These calculated values have been blurred a little, so none is exact.

Approximate r2SCAN+rVV10 with HSE06 band edges predicts the ΔE$_c$ (film relative to the substrate) for R-3m GeSb2Te4(0001) on I-42m Ag2ZnSnS4(110) to be -0.28 eV.
If you need the ΔE$_c$ (film relative to the substrate) for the CdSnP$_2$(100)/ZnGa$_2$O$_4$(100) heterojunction, approximate r2SCAN+rVV10 with HSE06 band edges gives -1.22 eV.
If approximate r2SCAN+rVV10 with HSE06 band edges is used for the AlP(110)/GdNbO$_4$(010) heterojunction (remark: 4f levels left out), the resulting ΔE$_c$ (film relative to the substrate) is 0.43 eV.
For the Bi$_2$Se$_3$O$_{10}$(100)/ZnAs$_2$(100) heterojunction, we find the approximate r2SCAN+rVV10 with HSE06 band edges ΔE$_c$ (film relative to the substrate) to be about -0.54 eV.
We consider P41212 MgAs4(100) on Fm-3m SnTe(110), for which the approximate r2SCAN+rVV10 with HSE06 band edges ΔE$_c$ (film relative to the substrate) is about 0.58 eV.
In the case of the CaZn$_2$As$_2$(0001)/monoclinic HfZrO$_4$(001) [ferroelectric hafnia (100)] heterojunction, the ΔE$_c$ (film relative to the substrate) from approximate r2SCAN+rVV10 with HSE06 band edges is -0.16 eV.
In this work, the ΔE$_c$ (film relative to the substrate) for Cmce Bi2TeO6(010) on C2221 Y3TaO7(010) at the approximate r2SCAN+rVV10 with HSE06 band edges level is about -2.4 eV.
For Pmc21 AlGaN2(100) [wurtzite (11-20)] on Pnna BiNbO4(010), the approximate r2SCAN+rVV10 with HSE06 band edges ΔE$_c$ (film relative to the substrate) is 1.86 eV.
